ML-r2SCAN gives CaMn2Al6Sn3 (R3m) an interband contribution to ε_2 at 0.5 eV of 54.